# Output of a DFT surrogate (not first-principles results)

## MgTi3CdPd7O22 (C2/m, No. 12)
ML-r2SCAN results
ΔE(VB1–VB2): 0.07 eV

## Ra3MgPt2O8 (P-3m1, No. 164)
ML-r2SCAN results
ΔE(VB1–VB2): 0.01 eV

## Cs6Ca10Mg3Zn3As14 (P-4m2)
ML-r2SCAN+rVV10 results
ΔE(VB1–VB2): 0.00 eV

## MnTlF3 (C2/m)
ML-r2SCAN+rVV10 results
ΔE(VB1–VB2): 0.08 eV

## S7H8Sb2O2 (P-1)
ML-r2SCAN+rVV10 results
ΔE(VB1–VB2): 0.03 eV

## AgTaTeO6 (P312, No. 149)
ML-r2SCAN results
ΔE(VB1–VB2): 0.24 eV

## NiNbO3F (P-1, No. 2)
ML-r2SCAN results
ΔE(VB1–VB2): 0.04 eV

## Rb2SnBr5F (I4mm, No. 107)
ML-r2SCAN+rVV10 results
ΔE(VB1–VB2): 0.01 eV

## HfCoO3 (R-3, No. 148)
ML-r2SCAN+rVV10 results
ΔE(VB1–VB2): 0.00 eV

## NaCu2SbS4 (I-42m, No. 121)
ML-r2SCAN results
ΔE(VB1–VB2): 0.01 eV

## K2PdP8 (I41/acd, No. 142)
ML-r2SCAN+rVV10 results
ΔE(VB1–VB2): 0.01 eV

## Rb2ScAlTe4 (I-4, No. 82)
ML-r2SCAN+rVV10 results
ΔE(VB1–VB2): 0.26 eV

## K3GaGeO5 (Pna21, No. 33)
ML-r2SCAN results
ΔE(VB1–VB2): 0.00 eV

## K2PO3 (C2/m)
ML-r2SCAN results
ΔE(VB1–VB2): 0.66 eV

## Cu2AgAlSe2S2 (P1, No. 1)
ML-r2SCAN results
ΔE(VB1–VB2): 0.06 eV

## K2Ce(VO4)2 (P1, No. 1)
ML-r2SCAN results
ΔE(VB1–VB2): 0.05 eV